Machine-learning estimates, not calculations

When a complex of substitutional scandium on the boron sublattice and a chromium interstitial in bulk hexagonal BN is calculated with ML-HSE06 (remark: shallow levels aren't counted), the ε(+1/0) referenced to the valence band edge is 3.42 eV.

When a nearest-neighbor pair of a tantalum atom occupying a hafnium site and niobium on the hafnium site in m-HfO2 is calculated with surrogate HSE06, the binding energy for E_F pinned at mid-gap is -0.15 eV.

When Cl on O's site next to Sr on Be's site in wurtzite BeO (P63mc) is calculated with ML-HSE06, the binding energy (positive if they attract) (Fermi level at the conduction band's bottom) is 1.47 eV.

We ran ML-predicted HSE06 on a complex of Br at a N site and a Ni_i interstitial in wurtzite GaN (P63mc) and found that its pair binding energy for a Fermi level at the conduction band's bottom is 0.31 eV.

When F occupying one P site adjacent to a single Re atom replacing In in zinc-blende InP is calculated with ML-predicted HSE06 (remark: shallow levels aren't counted), the +2/+1 transition level relative to the CBM (downward) is 0.46 eV.

When Hf on Ge's site next to Sb on Ge's site in α-quartz GeO2 (P3121) is calculated with estimated HSE06 (remark: shallow levels aren't counted), the location of ε(+1/0) above the valence band edge is 4.55 eV.

We ran ML-predicted r2SCAN on mobile interstitial Mn in the 0 charge state in Hf0.5Zr0.5O2 in hafnia's polar orthorhombic form, with Hf and Zr in alternate (001) planes and found that its migration barrier is 1.97 eV.

When the 1NN complex of the Se-on-O substitution with one N atom in place of a host O atom in θ-Al2O3 is calculated with ML-HSE06 (remark: shallow levels aren't counted), the +3/+2 charge-state transition energy above the VBM is 0.69 eV.

We ran ML-HSE06 on a single Ga atom replacing Si in the first coordination shell of Co substituting for Si in 4H-SiC and found that its pair binding energy for a Fermi level at mid-gap is -0.24 eV.

We ran ML-estimated HSE06 on substitutional Cl on the As site in the first coordination shell of interstitial Cl in zinc-blende GaAs and found that its binding energy evaluated at mid-gap is 1.48 eV.

We ran estimated HSE06 on the V_Mo-Be_i pair in 2H-MoS2 (P63/mmc) and found that its energy gain upon v_Mo(-2) + Be_i(+2) → v_Mo–Be_i(0) is 2.85 eV.

When substitutional Na on the Zn sublattice paired with interstitial Fe in wurtzite ZnO is calculated with ML-predicted HSE06, the Fermi-level-dependent binding energy at the valence band's top is 2.02 eV.

When Li replacing a Zr atom next to a Te_O substitution in monoclinic ZrO2 is calculated with surrogate HSE06 (remark: shallow levels aren't counted), the transition level above valence band (+5/+3) is 1 eV.

We ran surrogate HSE06 on the P_Ge-Na_i complex in zinc-blende SiGe (an ordered alloy) (remark: shallow levels aren't counted) and found that its transition level for +2/0 relative to the VBM is 0.77 eV.

We ran surrogate HSE06 on Se on O's site next to Zn on Si's site in α-quartz SiO2 (remark: shallow levels aren't counted) and found that its transition level below conduction band (+2/+1) is 6.33 eV.

When a defect pair of a vanadium interstitial defect and a Fe interstitial defect in diamond cubic silicon is calculated with estimated HSE06 (remark: shallow levels aren't counted), the transition level ε(+2/+1) measured down from the CBM is 0.83 eV.

When the first-neighbour pair formed by Al substituting for In and substitutional Be on the In site in bixbyite In2O3 is calculated with surrogate HSE06 (remark: shallow levels aren't counted), the transition level above valence band (0/-1) is 1.33 eV.

When C on Se's site next to Ga on Zn's site in zinc-blende ZnSe (F-43m) is calculated with surrogate HSE06, the binding energy (Fermi level at the valence band's top) is 0.23 eV.

We ran ML-r2SCAN on the Sb interstitial with charge +1 in Si3N4 (β-phase) and found that its migration enthalpy is 0.09 eV.

When Cu at an interstitial site adjacent to an extra Ni atom between lattice sites in rutile SnO2 is calculated with estimated HSE06 (remark: shallow levels aren't counted), the transition level above valence band (+3/+2) is 1.51 eV.

When Re on Al's site next to interstitial Co in wurtzite AlN is calculated with ML-predicted HSE06, the binding energy of the complex formed via Re_Al(+2) + Co_i(+2) → Re_Al–Co_i(+4) is -1.86 eV.

We ran surrogate HSE06 on Br occupying one O site with one Na atom in place of a host Sc atom as its nearest neighbour in cubic Sc2O3 and found that its binding energy (attraction positive) for Br_O(+1) + Na_Sc(-2) → Br_O–Na_Sc(-1) is 1.13 eV.

We ran ML-estimated HSE06 on P on the Se site paired with substitutional S on the Se sublattice in bulk 2H-WSe2 (remark: shallow levels aren't counted) and found that its 0/-1 level relative to the VBM is 0.12 eV.

When Se on F moving with a neighbouring V_F in the +2 charge state in CaF2 (Fm-3m) (fluorite-type) is calculated with ML-predicted HSE06, the hopping barrier for long-range diffusion is 2.07 eV.

When a N_O substitution paired with a titanium atom occupying a hafnium site in HfSiO4 (I41/amd) is calculated with estimated HSE06, the binding energy (positive if they attract) (Fermi level at mid-gap) is 0.47 eV.

When Cu replacing a Ga atom paired with Na at a Ga site in In0.5Ga0.5As, with In and Ga in alternate (001) planes (the real alloy is mostly random) is calculated with surrogate HSE06, the binding energy (positive if they attract) (Fermi level at mid-gap) is -0.03 eV.

When a complex of substitutional K on the Ga sublattice and substitutional Zr on the Ga sublattice in β-Ga2O3 (C2/m) is calculated with estimated HSE06, the binding energy, neutral complex from neutral partners is 3.38 eV.

We ran ML-HSE06 on a nearest-neighbor pair of interstitial Cl and an Al atom occupying a Ge site in diamond-cubic Ge (Fd-3m) and found that its fixed-charge binding energy for Al_Ge(-1) + Cl_i(+1) → Al_Ge–Cl_i(0) is 0.9 eV.

We ran estimated HSE06 on the Al_C-K_i complex in diamond and found that its complex binding energy for total charge 0 is 1.25 eV.

We ran ML-predicted HSE06 on one P atom in place of a host O atom as a nearest neighbour of substitutional Hf on the Mg site in rock-salt MgO (remark: shallow levels aren't counted) and found that its 0/-1 level, VBM-referenced is 6.13 eV.

When a single Mn atom replacing Zn next to an extra Fe atom between lattice sites in InGaZnO4 (P2/m) (an ordered alloy) is calculated with surrogate HSE06 (remark: shallow levels aren't counted), the ε(+2/+1) referenced to the valence band edge is 1.59 eV.

We ran ML-r2SCAN on F_Te bound to a nearest-neighbour Te vacancy [+1] in zinc-blende CdTe and found that its rate-limiting migration barrier is 1.6 eV.